Neural-network predictions for materials that may not exist (not calculations)

The (20-21) surface of Sm3MnAlS7 (P63) was studied in ML-r2SCAN meta-GGA, where its surface energy per unit area equals 0.78 J/m2. the WAl2(013) surface (Immm, no. 71) was studied in ML-RPBE, where its surface energy per unit area equals 1.68 J/m2.